crystal & symmetry & method & surface energy [J/m²] \\
\hline
Mg$_2$GaNbO$_6$(10$\bar{1}$1) surface & R3 & ML-DFT (r2SCAN) & 1.40 \\
Fe$_3$NiGe$_4$(21$\bar{3}$1) surface & R3 & ML-DFT (r2SCAN) & 1.13 \\
Sc$_9$Ti$_6$MnIn$_6$Rh$_8$(111) surface & P1 & ML-DFT (r2SCAN) & 1.59 \\
Pb$_3$SrS$_4$(010) surface & Pmn2$_1$ & ML-r²SCAN+rVV10 & 0.39 \\